{"formula": "Ir4La2Sb3Te", "sg": "#115", "xc": "ML-r²SCAN", "largest principal plasma frequency [eV]": 3.49}
{"formula": "Rh2Co5Al8Ca2", "sg": "#38", "xc": "ML-r²SCAN", "largest principal plasma frequency [eV]": 2.83}
{"formula": "GaSr2As2", "sg": "#36", "xc": "ML-r²SCAN+rVV10", "largest principal plasma frequency [eV]": 3.34}
{"formula": "SrAu3Cu2", "sg": "P6/mmm", "xc": "ML-r²SCAN", "largest principal plasma frequency [eV]": 7.16}
{"formula": "Ba6YMg2GaGe2Rh", "sg": "#164", "xc": "ML-r²SCAN", "largest principal plasma frequency [eV]": 2.05}
{"formula": "PdMgBaGe2", "sg": "#119", "xc": "ML-r²SCAN", "largest principal plasma frequency [eV]": 4.43}
{"formula": "Y5GeSb4", "sg": "I4/m", "xc": "ML-r²SCAN", "largest principal plasma frequency [eV]": 3.16}
{"formula": "NiOsTi", "sg": "#165", "xc": "ML-r²SCAN", "largest principal plasma frequency [eV]": 3.10}
{"formula": "Pd4AlSr2Sb3", "sg": "#115", "xc": "ML-r²SCAN", "largest principal plasma frequency [eV]": 4.82}
{"formula": "NiV3C", "sg": "#11", "xc": "ML-r²SCAN", "largest principal plasma frequency [eV]": 2.74}
{"formula": "Ag2Ba5N2", "sg": "#12", "xc": "ML-r²SCAN+rVV10", "largest principal plasma frequency [eV]": 1.73}
{"formula": "CaGe5", "sg": "Imma", "xc": "ML-r²SCAN", "largest principal plasma frequency [eV]": 7.60}
{"formula": "Sr7AlFe6Ge2Pt", "sg": "#166", "xc": "ML-r²SCAN", "largest principal plasma frequency [eV]": 1.85}
{"formula": "Rh5As", "sg": "#12", "xc": "ML-r²SCAN", "largest principal plasma frequency [eV]": 4.68}
{"formula": "OsMgO4", "sg": "#65", "xc": "ML-r²SCAN+U", "largest principal plasma frequency [eV]": 1.40}
{"formula": "LaCeGaSiGe2Ir2", "sg": "P4mm", "xc": "ML-r²SCAN", "largest principal plasma frequency [eV]": 3.01}
{"formula": "ordered Zr2MnSb0.5P1.5", "sg": "#191", "xc": "ML-r²SCAN", "largest principal plasma frequency [eV]": 2.53}
{"formula": "PtCu6Co2GaMg4", "sg": "#164", "xc": "ML-r²SCAN", "largest principal plasma frequency [eV]": 4.55}
{"formula": "Rh4La2GeP3", "sg": "#115", "xc": "ML-r²SCAN", "largest principal plasma frequency [eV]": 4.12}
{"formula": "Co2Mg5Be4", "sg": "#10", "xc": "ML-r²SCAN", "largest principal plasma frequency [eV]": 3.83}
{"formula": "LaCa2Si6", "sg": "#191", "xc": "ML-r²SCAN", "largest principal plasma frequency [eV]": 5.98}
{"formula": "Ba2Ni2Zn3", "sg": "C2/m", "xc": "ML-r²SCAN", "largest principal plasma frequency [eV]": 3.77}
{"formula": "Pd4CuGaZn6Sc2Hf4", "sg": "#38", "xc": "ML-r²SCAN", "largest principal plasma frequency [eV]": 4.49}
{"formula": "Ca6In24As4Rh9", "sg": "#123", "xc": "ML-r²SCAN", "largest principal plasma frequency [eV]": 3.51}